Machine-learning estimates, not calculations

| crystal | method | remark | W_sep [J m⁻²] |
|---|---|---|---|
| Pm-3m BaZrO3(110) on Fd-3m C(110) | ML-estimated r²SCAN+rVV10 | - | 1.94 |
| trigonal SiO2(01-11)/Rb2O(110) | ML-estimated r²SCAN+rVV10 | - | 2.58 |
| Pmmn Cu3Al(001) on P42/mnm GeO2(100) | ML-estimated r²SCAN+rVV10 | this method failed a lab check: work of separation | 1.1 |
| F-43m TiPtGe(100) on Fm-3m PbSe(100) | ML-estimated r²SCAN+rVV10 | - | 1.67 |